These calculated values have been blurred a little, so none is exact

According to approximate r²SCAN, Ge migration by the vacancy mechanism in SiC (P63mc) (4H, on Si's site, paired with a vacancy of Si, charge -2, unpaired electrons: 2) has a migration barrier (within the (0 0 1) plane) of 2.86 eV.

According to approximate r²SCAN, Be migration by the vacancy mechanism in MgO (Fm-3m) (rock-salt, on Mg's site, paired with a vacancy of Mg, charge -2) has a migration barrier (in all three dimensions) of 2.14 eV.

At the approximate r²SCAN level, fluorine diffusing interstitially in orthorhombic disilicon dinitride oxide (q = -1) shows a migration barrier (along [0 0 1]) of 0.99 eV.

According to approximate r²SCAN, iron diffusing interstitially in wurtzite zinc monoxide (q = +2, unpaired electrons: 4) has a migration barrier (within the (0 0 1) plane) of 0.36 eV.

At the approximate r²SCAN level, silver diffusing interstitially in diamond-cubic carbon (q = 0, unpaired electrons: 3) (remark: If the spin changes on the way, to 1 unpaired electrons, the barrier in r2SCAN could be as low as 4.51 eV; If the spin changes on the way, to 1 unpaired electrons, the barrier in HSE06 could be as low as 4.36 eV) shows a migration barrier (in all three dimensions) of 6.69 eV.

At the approximate r²SCAN level, palladium diffusing interstitially in diamond-cubic elemental silicon (q = 0) shows a migration barrier (in all three dimensions) of 0.36 eV.

According to approximate r²SCAN, Ti migration by the vacancy mechanism in TaC (Fm-3m) (rock-salt, on Ta's site, paired with a vacancy of Ta) (remark: The lowest form has the vacancy as far from the guest as the definition allows, so they may repel, and be kept together only by the definition) has a migration barrier (in all three dimensions) of 5.28 eV.

At the approximate r²SCAN level, tin diffusing interstitially in zinc blende cadmium(II) telluride (q = +2) shows a migration barrier (in all three dimensions) of 0.75 eV.

According to approximate r²SCAN, Br migration by the interstitial mechanism in Y3Al5O12 (Ia-3d) (garnet, charge -1) (remark: In r2SCAN a form with the displaced host atom further from the guest, or the host further rearranged, lies up to 0.9 eV below the lowest compact form) has a migration barrier (in all three dimensions) of 1.82 eV.

At the approximate r²SCAN level, copper diffusing interstitially in tetragonal strontium titanium trioxide (q = +2, unpaired electrons: 1) shows a migration barrier (in all three dimensions) of 1.79 eV.

According to approximate r²SCAN, O migration by the interstitial mechanism in AlAs (F-43m) (zinc-blende, charge 0) (remark: The program warned of excitonic_instability at the lowest form or on the highest hop, so an electronic state may not be the lowest) has a migration barrier (in all three dimensions) of 1.75 eV.

According to approximate r²SCAN, silicon diffusing interstitially in zinc blende gallium(III) antimonide (q = 0) has a migration barrier (in all three dimensions) of 0.57 eV.

According to approximate r²SCAN, antimony diffusing interstitially in rhombohedral yttrium oxide fluoride (q = +5) (remark: r2SCAN's barrier changed by +0.55 eV from the smaller supercell to the larger, so it may not be converged in the cell's size; In r2SCAN a form with the displaced host atom further from the guest, or the host further rearranged, lies up to 0.5 eV below the lowest compact form; In r2SCAN the search met a form with two or more host atoms on other elements' sites, 2.2 eV under the path's top; The r2SCAN search in 96 sites also met a path whose top is at only about 1.3 eV; The lowest form's or the saddle's largest moves, in the smaller cell and then in HSE06, add up to over 0.8 Å, so HSE06's value is less sure) has a migration barrier (within the (0 0 1) plane) of 2.24 eV.

At the approximate r²SCAN level, cobalt-vacancy-assisted migration of cobalt-site manganese in fluorite-type cobalt disilicide (remark: The search reached its limit of time before it had tried every likely hop, so a lower path is likelier than usual) shows a migration barrier (at least along [0 1 1]) of 2.7 eV.

At the approximate r²SCAN level, arsenic-vacancy-assisted migration of arsenic-site nitrogen in ordered zinc blende InGaAs₂ (q = +1) shows a migration barrier (along [1 0 0]) of 2.27 eV.

According to approximate r²SCAN, manganese diffusing interstitially in corundum aluminum(III) oxide (q = +1) (remark: At the highest saddle the closed shell isn't the lowest electronic state; If the spin changes on the way, to 4 unpaired electrons, the barrier in r2SCAN could be as low as 2.69 eV; If the spin changes on the way, to 4 unpaired electrons, the barrier in HSE06 could be as low as 2.47 eV; If the spin changes on the way, to 2 unpaired electrons, the barrier in r2SCAN in the smaller cell could be as low as 3.43 eV) has a migration barrier (within the (0 0 1) plane) of 4.49 eV.

At the approximate r²SCAN level, S migration by the interstitial mechanism in HfO2 (P21/c) (monoclinic, charge -2) (remark: r2SCAN's barrier changed by +0.62 eV from the smaller supercell to the larger, so it may not be converged in the cell's size; The r2SCAN search in 240 sites also met a path whose top is at only about 1.2 eV) shows a migration barrier (within the (1 0 0) plane) of 2.05 eV.

According to approximate HSE06, hydrogen diffusing interstitially in hexagonal boron nitride (q = +1) has a migration barrier (within the (0 0 1) plane) of 0.63 eV.

According to approximate r²SCAN, lanthanum diffusing interstitially in zinc blende ZnS (q = +3) has a migration barrier (in all three dimensions) of 1.04 eV.

At the approximate r²SCAN level, tantalum-vacancy-assisted migration of tantalum-site ruthenium in WC-type tantalum(III) nitride (remark: 2 of the search's elastic bands or relaxations gave no result, which could hide a lower path) shows a migration barrier (within the (0 0 1) plane) of 3.42 eV.

According to approximate r²SCAN, germanium diffusing interstitially in bixbyite scandium sesquioxide (q = +4) has a migration barrier (in all three dimensions) of 1.61 eV.